Estimates from a network trained on simulations for real and hypothetical materials (not simulated directly):

GaAs/GaAsP (6.25% P) heterojunction, pseudomorphic on GaP(110)
functional: ML-HSE06 + spin-orbit coupling
remark: this method failed a lab check
electron barrier from the first layer into the second: 0.0 eV

InAs/MgS0.4375Te0.5625 on InP(001)
functional: ML-HSE06 + spin-orbit coupling
remark: this method failed a lab check
electron barrier from the first layer into the second: 1.5 eV

In0.875Al0.0625Ga0.0625As0.9375Sb0.0625/In0.125Al0.875As0.25Sb0.75 heterojunction, pseudomorphic on GaSb(110)
functional: ML-HSE06 + spin-orbit coupling
remark: this method failed a lab check
electron barrier from the first layer into the second: 1.4 eV

Al0.25Ga0.75As0.25Sb0.75/In0.375Al0.25Ga0.375As heterojunction, pseudomorphic on InP(001)
functional: ML-HSE06 + spin-orbit coupling
remark: this method failed a lab check
electron barrier from the first layer into the second: -0.6 eV

Zn0.0625Mg0.9375S/AlAs0.8125Sb0.1875 on Si0.28125Ge0.71875(110)
functional: ML-HSE06 + spin-orbit coupling
remark: this method failed a lab check
electron barrier from the first layer into the second: -0.3 eV

AlAsP (6.25% P)/ZnMgSe (75% Zn) heterojunction, pseudomorphic on GaAs(110)
functional: ML-HSE06 + spin-orbit coupling
remark: this method failed a lab check
electron barrier from the first layer into the second: -0.1 eV

Al0.625Ga0.375As0.4375P0.5625/Ge heterojunction, pseudomorphic on GaAs(001)
functional: ML-HSE06 + spin-orbit coupling
remark: this method failed a lab check
electron barrier from the first layer into the second: 0.1 eV

AlPSb (31.25% Sb)/AlAsP (37.5% P) heterojunction, pseudomorphic on In0.625Al0.375As(001)
functional: ML-HSE06 + spin-orbit coupling
remark: this method failed a lab check
electron barrier from the first layer into the second: 0.0 eV

SiGe (90.625% Ge)/InAlP (68.75% In) heterojunction, pseudomorphic on Ge0.875Sn0.125(110)
functional: ML-HSE06 + spin-orbit coupling
remark: this method failed a lab check
electron barrier from the first layer into the second: 0.5 eV

CdSeTe (87.5% Te)/CdTe heterojunction, pseudomorphic on ZnTe(001)
functional: ML-HSE06 + spin-orbit coupling
remark: this method failed a lab check
electron barrier from the first layer into the second: 0.2 eV

In0.9375Ga0.0625As0.5P0.4375Sb0.0625/InAs heterojunction, pseudomorphic on CdSe(001)
functional: ML-HSE06 + spin-orbit coupling
remark: this method failed a lab check
electron barrier from the first layer into the second: -0.2 eV

ZnMgSe (56.25% Zn)/CdS heterojunction, pseudomorphic on CdS(001)
functional: ML-HSE06 + spin-orbit coupling
remark: this method failed a lab check
electron barrier from the first layer into the second: -0.9 eV

In0.5625Al0.4375As0.8125Sb0.1875/AlAs0.125Sb0.875 on CdSe(110)
functional: ML-HSE06 + spin-orbit coupling
remark: this method failed a lab check
electron barrier from the first layer into the second: 0.9 eV

AlGaP (81.25% Al)/MgS heterojunction, pseudomorphic on In0.8125Ga0.1875P(001)
functional: ML-HSE06 + spin-orbit coupling
remark: this method failed a lab check
electron barrier from the first layer into the second: 0.7 eV

In0.1875Al0.75Ga0.0625As0.9375P0.0625/Zn0.4375Cd0.5625S0.5625Se0.0625Te0.375 on GaSb(001)
functional: ML-HSE06 + spin-orbit coupling
remark: this method failed a lab check
electron barrier from the first layer into the second: -0.3 eV

In0.625Ga0.375As0.5P0.5/Al0.75Ga0.25As0.75P0.25 heterojunction, pseudomorphic on InP(001)
functional: ML-HSE06 + spin-orbit coupling
remark: this method failed a lab check
electron barrier from the first layer into the second: 0.4 eV

GaSb/InAlSb (25% In) heterojunction, pseudomorphic on InP(001)
functional: ML-HSE06 + spin-orbit coupling
remark: this method failed a lab check
electron barrier from the first layer into the second: -0.1 eV

In0.5Ga0.5As0.9375Sb0.0625/In0.25Al0.75As0.1875Sb0.8125 heterojunction, pseudomorphic on AlAs0.25Sb0.75(001)
functional: ML-HSE06 + spin-orbit coupling
remark: this method failed a lab check
electron barrier from the first layer into the second: 1.2 eV

Si0.125Ge0.75Sn0.125/Si0.3125Ge0.6875 on GaAs(110)
functional: ML-HSE06 + spin-orbit coupling
remark: this method failed a lab check
electron barrier from the first layer into the second: 0.1 eV

Al0.6875Ga0.3125P0.875Sb0.125/AlP on AlP(110)
functional: ML-HSE06 + spin-orbit coupling
remark: this method failed a lab check
electron barrier from the first layer into the second: -0.1 eV

ZnTe/InGaAs (87.5% In) heterojunction, pseudomorphic on GaAs(001)
functional: ML-HSE06 + spin-orbit coupling
remark: this method failed a lab check
electron barrier from the first layer into the second: -1.2 eV

GaP/Al0.1875Ga0.8125As0.625P0.375 heterojunction, pseudomorphic on GaAs(001)
functional: ML-HSE06 + spin-orbit coupling
remark: this method failed a lab check
electron barrier from the first layer into the second: 0.3 eV

InAs/ZnSe heterojunction, pseudomorphic on ZnSe0.8125Te0.1875(001)
functional: ML-HSE06 + spin-orbit coupling
remark: this method failed a lab check
electron barrier from the first layer into the second: 0.8 eV

Hg0.3125Cd0.6875Te/Hg0.5625Mg0.4375Te on MgTe(001)
functional: ML-HSE06 + spin-orbit coupling
remark: this method failed a lab check
electron barrier from the first layer into the second: 0.1 eV

SiGe (90.625% Ge)/Zn0.4375Mg0.5625S0.9375Te0.0625 heterojunction, pseudomorphic on GaAs(001)
functional: ML-HSE06 + spin-orbit coupling
remark: this method failed a lab check
electron barrier from the first layer into the second: 0.2 eV

InAlSb (18.75% In)/InAlSb (50% In) heterojunction, pseudomorphic on In0.5Al0.5As(001)
functional: ML-HSE06 + spin-orbit coupling
remark: this method failed a lab check
electron barrier from the first layer into the second: 0.0 eV

SiGe (93.75% Ge)/SiGe (43.75% Ge) heterojunction, pseudomorphic on Si0.75Ge0.25(001)
functional: ML-HSE06 + spin-orbit coupling
remark: this method failed a lab check
electron barrier from the first layer into the second: -0.2 eV

SiGe (28.125% Ge)/HgCdS (12.5% Hg) heterojunction, pseudomorphic on Si(110)
functional: ML-HSE06 + spin-orbit coupling
remark: this method failed a lab check
electron barrier from the first layer into the second: -0.5 eV

Al0.375Ga0.625As0.5625Sb0.4375/In0.5Ga0.5As0.8125P0.1875 on InP(001)
functional: ML-HSE06 + spin-orbit coupling
remark: this method failed a lab check
electron barrier from the first layer into the second: -0.7 eV

InAlAs (81.25% In)/InAlSb (18.75% In) heterojunction, pseudomorphic on InP(001)
functional: ML-HSE06 + spin-orbit coupling
remark: this method failed a lab check
electron barrier from the first layer into the second: 0.8 eV

In0.1875Al0.125Ga0.6875As0.625P0.375/SiGe (59.375% Ge) heterojunction, pseudomorphic on Si0.0625Ge0.9375(110)
functional: ML-HSE06 + spin-orbit coupling
remark: this method failed a lab check
electron barrier from the first layer into the second: -0.2 eV

GaAs/AlGaAs (37.5% Al) heterojunction, pseudomorphic on InP(001)
functional: ML-HSE06 + spin-orbit coupling
remark: this method failed a lab check
electron barrier from the first layer into the second: 0.3 eV